Estimates for ideal, clean interfaces

Crystal & Method & Work of separation [J/m²] \\
\hline
antifluorite K₂S (111) on cubic CdF₂ (111) & ML-r²SCAN+rVV10 & 0.35 \\